## junction between Ge and Ga₀.₉₃₇₅Al₀.₀₆₂₅As on a (110) Al₀.₁₈₇₅Ga₀.₈₁₂₅As substrate
ML-HSE06 with spin–orbit coupling results
remark: this method failed a lab check
electron barrier from the first layer into the second: 0.04 eV